monoclinic Nb2ZnCuO7 (space group C2, monoclinic) by ML-r2SCAN meta-GGA -> E_f -2.23 eV/atom
Ca2V4CdFe3Co2O20 (space group P21/c) by ML-r²SCAN+U -> predicted band-gap energy 2.00 eV